Approximate values from a learned model for real and hypothetical materials:

At the ML-r²SCAN with HSE06's shift level, non-crystalline Si0.5Sc0.39B0.11O1.75 (remark: a learned potential made the glass; this method failed a lab check) shows a predicted optical band gap E_g from the Tauc plot of 6.07 eV.

At the ML-r2SCAN meta-GGA level, a film of largely disordered Sr3Ir on a-Al2O3 (remark: a learned potential made the glass; this method failed a lab check) shows an effective workfunction Φ_eff of 3.15 eV.

At the ML-r2SCAN meta-GGA level, YW2Se2S2BrCl2 (No. 1) shows a bulk elastic modulus of 22.1 GPa.

At the ML-r²SCAN+U level, Ra2CoSi2O7 (C2/c) shows a ΔE_f of -2.98 eV atom⁻¹.

At the ML-r2SCAN meta-GGA level, the Sc3GeO6(01-12) surface (No. 148) shows a surface energy per unit area of 1.03 J m⁻².

According to ML-r2SCAN meta-GGA, the (02-21) surface of Fe8SiC3 (R-3m) has a WF of 4.54 eV.

According to ML-r2SCAN meta-GGA, the BaAg2Zn(01-18) surface (No. 166) has a surface energy per unit area of 0.68 J m⁻².

At the ML-r2SCAN meta-GGA level, PbMnO2 (No. 74) shows a shear elastic modulus of 28.0 GPa.

According to ML-r²SCAN+rVV10 with HSE06 band edges, a cubic TmMg(100)/TiO2(100) [P42/mnm] Schottky contact (remark: this method failed a lab check; 4f levels left out) has an E_c − E_F at the interface of 0.46 eV.

According to an ML model of a dielectric-dependent hybrid+SOC, the β-Al1.25In0.5Ga0.25O3/β-Al0.5In0.25Ga1.25O3 heterojunction on β-Ga2O3(010) (remark: this method failed a lab check) has a ΔE_c (β-Al0.5In0.25Ga1.25O3 relative to β-Al1.25In0.5Ga0.25O3) of -0.17 eV.

At the ML-r2SCAN meta-GGA level, Cs2AuSn (Ima2) shows a predicted band gap of 0.53 eV.

At the ML-r2SCAN meta-GGA level, the CrRe9B4(100) surface (No. 11) shows a WF of 4.84 eV.

According to ML-r²SCAN+rVV10 with HSE06 band edges, a Sn-on-In substitution in ScInTe3 (No. 36) (remark: further charges may be stable) has a (-1/0) charge transition level above the VBM of 0.71 eV.

At the ML-HSE06 hybrid DFT level, RbBr3 (No. 62) shows a predicted band gap of 3.23 eV.

According to ML-r2SCAN meta-GGA, a-Nb0.73Co0.16Sc0.11 (remark: a learned potential made the glass) has a density of 7.72 g/cc.

At the ML-r2SCAN meta-GGA level, a-Co0.61P0.26Y0.13 (remark: a learned potential made the glass) shows an energy of formation of -0.43 eV atom⁻¹.

According to ML-r²SCAN+rVV10 with HSE06 band edges, the orthorhombic Ca2SnO4(010)/hexagonal BeO(0001)A heterojunction has a ΔE_v (Ca2SnO4 relative to BeO) of 1.01 eV.

At the ML-r2SCAN meta-GGA level, Sr14SnLa (No. 123) shows a predicted band gap of 0.00 eV.

According to ML-r²SCAN+rVV10, non-crystalline S0.58W0.24Si0.13Se0.05 (remark: a learned potential made the glass) has an energy of formation of -0.64 eV atom⁻¹.

At the ML-r2SCAN meta-GGA level, Sc2MnNi3Ge4 (No. 65) shows a predicted band gap of 0.00 eV.

According to ML-r²SCAN with HSE06 band edges, a Ga-site vacancy in CoGa2AsSe2 (No. 119) (defect formation energy minimized over growth conditions) (remark: further charges may be stable) has an energy of defect formation with the Fermi level at the gap centre of 1.92 eV.

At the ML-r²SCAN+rVV10 level, non-crystalline Se0.51Si0.18S0.17Te0.14 (remark: a learned potential made the glass) shows a density of 3.68 g/cc.

At the ML-r2SCAN meta-GGA level, the EuSi2/CdTe(110) interface shows a γ_int of -0.32 J m⁻².

According to ML-r2SCAN meta-GGA, the As4Ru3Se3S2(001) surface (No. 4) has a surface energy per unit area of 0.92 J m⁻².

According to ML-r²SCAN, quasi-harmonic to first order, Cu2ThO4 (No. 88) has an average linear CTE at 300 K (r2SCAN) of 6.8 ×10⁻⁶ K⁻¹.

According to ML-r²SCAN, quasi-harmonic to first order, Al5Bi3Sb2O15 (P2) has an average linear CTE at 300 K (r2SCAN) of 4.9 ×10⁻⁶ K⁻¹.

According to ML-r2SCAN meta-GGA, the (01-12) surface of WO3 (R-3c) (from the bulk band edges) has a VBM depth below vacuum of 8.69 eV.

At the ML-r²SCAN with HSE06 band edges level, the Pd3B/GaAs(110) interface (remark: this method failed a lab check) shows an E_c − E_F at the interface of 0.69 eV.

According to ML-r2SCAN meta-GGA, La3ThSi4 (Pm-3m) has an electron-phonon resistivity at 300 K of 58 μΩ cm.

At the ML-r²SCAN+rVV10 level, cubic KBr(100) grown on orthorhombic In4Se3(010) (remark: this method failed a lab check) shows an ideal work of separation (W_sep) of 0.18 J m⁻².

According to ML-r²SCAN+rVV10, the WSiSe4(0001) surface (No. 164) (from the bulk band edges) has a VBM depth below vacuum of 5.12 eV.

According to ML-HSE06 hybrid DFT, the (010) surface of KGaP2S7 (P2) (from the bulk band edges) has a VBM depth below vacuum of 6.51 eV.